These calculated values have been blurred a little, so none is exact

compound	space group	system	functional	double acceptor level (−/2−) below Ec [eV]
monoclinic HfO2	P21/c	Ca on Hf's site next to Nb on Hf's site	approximate hybrid DFT (HSE06)	1.31